Output of a DFT surrogate for real and hypothetical materials (not calculations):

With ML-r2SCAN, we obtain for Sc3PbB5 (space group Amm2) a hyperbolic bandwidth of 0.001 eV. With ML-r2SCAN, we obtain for NiSc<sub>3</sub>C<sub>4</sub> (space group C2/m) a hyperbolic bandwidth of 0.006 eV.